Machine-learning estimates, not calculations

Compound; Theory; W_sep [J m-2]
Mg2PN3(100) on top of Ba3P2O8(0001); ML-predicted r2SCAN+rVV10; 0.7